Note: every value here is a machine-learned estimate of the named method's result; none was calculated or measured. Some random noise has been added.

The ML-estimated HSE06 result for the defect-defect binding energy of a single B interstitial in the first coordination shell of the Au_Si substitutional defect in SiGe, ordered as zinc blende (the real alloy is random) (remark: all defects neutral) is 2.0 eV.
With exchange and correlation described by ML-estimated r2SCAN+rVV10, the relaxed separation work (lower of the values for leaving the impurity on the film or on the substrate) for a film of Sn(100) on B-ended ScB2(11-21) (aluminium diboride structure) with H at an areal density of 2.9 nm^-2 at the interface (remark: this method has passed no lab check, and failed one on pairs that react) is 1.7 J/m².
The ML-estimated HSE06 result for the binding energy (drop in energy from two distant neutral defects to one neutral pair) of the H interstitial and the In-on-Ge substitution in adjacent positions in the Ge (Fd-3m) lattice is 1.4 eV.
Note on Pd at an interstitial site paired with one C atom in an interstitial position at nearest-neighbour distance in hafnon, HfSiO4: binding energy (neutral pair relative to its separate neutral parts, positive if bound) with ML-estimated HSE06 is 4.4 eV.
ML-estimated r2SCAN+rVV10 puts the work of adhesion (energy per area to part the interface into relaxed surfaces, leaving the impurity where the energy is lower) for a film of TiN(001) on MnP-type PtSi(011) with 3.4 C atoms per square nanometre at the interface (remark: this method has passed no lab check, and failed one on pairs that react) at 1.8 J/m2.
Note on an interstitial vanadium atom at the interface between Rh and Ge(001) (remark: an idealized interface): minimum segregation energy (interface minus semiconductor interior, at the most favourable site) with ML-estimated r2SCAN is -3.4 eV.
Result for ErAs (rock salt) on Si(001) with an extra Fe atom between lattice sites at the interface (remark: an idealized interface), ML-estimated r2SCAN level, dopant segregation energy (best interface site relative to the semiconductor interior, negative if the interface is preferred): -2.34 eV.
Checked the ML-estimated HSE06 pair binding energy (neutral charge states, negative if unbound) for P on the Si sublattice directly beside the Co-on-Si substitution in Si (Fd-3m) and got 2.2 eV.
Density functional theory with ML-estimated HSE06 puts the capture energy (drop in energy on adding one neutral interstitial to the neutral cluster) for silicon containing an extra Ta atom between lattice sites attached to a monovacancy with four Bi substituted in its first shell at 0.7 eV.
System: the 1NN complex of an extra Fe atom between lattice sites with Na occupying one Ge site in SiGe; functional: ML-estimated HSE06; binding energy (separated minus paired, all defects neutral): 2.6 eV.
The table lists the ML-estimated HSE06 neutral-state binding energy for a complex of the As_Si substitutional defect and the Pt_i defect at nearest-neighbour separation in Si as 0.46 eV.
